Values estimated by a neural network for real and hypothetical materials

B4Hf2MoTa (#38) by ML-GGA-PBEsol → electrical resistivity at 300 K 14.7 micro-ohm cm
Pd6Ag2Ge (P-62m) by ML-GGA-PBEsol → electrical resistivity at 300 K 8.4 micro-ohm cm
Ge4Ir6Sb2Y3 (#45) by ML-r2SCAN meta-GGA → electrical resistivity at 300 K 61 micro-ohm cm
intermetallic VPt2Al3 (#164) by ML-GGA-PBEsol → electrical resistivity at 300 K 25.5 micro-ohm cm
RuIr2O7 (ruthenium iridium oxide) (#136) by ML-GGA-PBEsol → electrical resistivity at 300 K 21.9 micro-ohm cm
CrGe2 (chromium germanide) (#180) by ML-r2SCAN meta-GGA → electrical resistivity at 300 K 91 micro-ohm cm
intermetallic Ti4Cu4Tl (#129) by ML-r2SCAN meta-GGA → electrical resistivity at 300 K 41.0 micro-ohm cm
intermetallic ScAu2Ni (#139) by ML-r2SCAN meta-GGA → electrical resistivity at 300 K 11.3 micro-ohm cm